According to an ML model of an independent-particle absorption spectrum (r2SCAN+rVV10, shifted to HSE06's gap), orthorhombic As$_{6}$HgSi$_{3}$Zn$_{2}$ (Fdd2, no. 43) has a birefringence at a wavelength of 589 nm of 0.156.

According to ML-r2SCAN+rVV10 shifted to the HSE06 gap, rhombohedral Br$_{8}$MnTl$_{6}$ (R-3, no. 148) has a birefringence at a wavelength of 589 nm of 0.033.

According to ML-r2SCAN+U shifted to the HSE06 gap, monoclinic MoO$_{13}$Pa$_{3}$Rb$_{4}$ (C2, no. 5) has a birefringence at a wavelength of 589 nm of 0.140.

According to ML-r2SCAN+U shifted to the HSE06 gap, triclinic AsNiO$_{2}$ (P1, no. 1) has a birefringence at a wavelength of 589 nm of 0.61.

At the ML-r2SCAN+U+rVV10 shifted to the HSE06 gap level, Li2TlCaBr6 (R-3) shows a birefringence at a wavelength of 589 nm of 0.196.

According to ML-r2SCAN+rVV10 shifted to the HSE06 gap, monoclinic C$_{6}$H$_{6}$N$_{4}$Pd (P2$_{1}$/c, no. 14) has a birefringence at a wavelength of 589 nm of 0.214.

According to ML-r2SCAN+rVV10 shifted to the HSE06 gap, orthorhombic Cl$_{6}$Ga$_{4}$H (Pmn2$_{1}$, no. 31) has a birefringence at a wavelength of 589 nm of 0.041.

According to ML-r2SCAN+rVV10 shifted to the HSE06 gap, monoclinic Br$_{4}$CsKMg (P2$_{1}$/m, no. 11) has a birefringence at a wavelength of 589 nm of 0.0126.

According to ML-r2SCAN+rVV10 shifted to the HSE06 gap, rhombohedral Pt$_{3}$S$_{8}$Zr (R-3m, no. 166) has a birefringence at a wavelength of 589 nm of 0.88.

According to ML-r2SCAN+U shifted to the HSE06 gap, Mg15V2Ni21O41 (Immm) has a birefringence at a wavelength of 589 nm of 0.035.

According to ML-r2SCAN shifted to the HSE06 gap, tetragonal Cs$_{2}$MgO$_{10}$P$_{2}$W (P4$_{1}$2$_{1}$2, no. 92) has a birefringence at a wavelength of 589 nm of 0.0250.

At the ML-r2SCAN shifted to the HSE06 gap level, ZnZrN2 (R-3m) shows a birefringence at a wavelength of 589 nm of 0.26.

At the ML-r2SCAN+rVV10 shifted to the HSE06 gap level, triclinic Br$_{12}$K$_{30}$La$_{2}$O$_{15}$Rh$_{2}$ (P-1, no. 2) shows a birefringence at a wavelength of 589 nm of 0.028.

According to ML-r2SCAN+U shifted to the HSE06 gap, monoclinic AsP$_{7}$Se$_{44}$V$_{12}$ (P2$_{1}$, no. 4) has a birefringence at a wavelength of 589 nm of 0.51.

According to ML-r2SCAN+rVV10 shifted to the HSE06 gap, orthorhombic Br$_{3}$Cs$_{2}$FGe (Amm2, no. 38) has a birefringence at a wavelength of 589 nm of 0.60.

According to ML-r2SCAN+rVV10 shifted to the HSE06 gap, triclinic ClIMoS$_{2}$ (P-1, no. 2) has a birefringence at a wavelength of 589 nm of 0.45.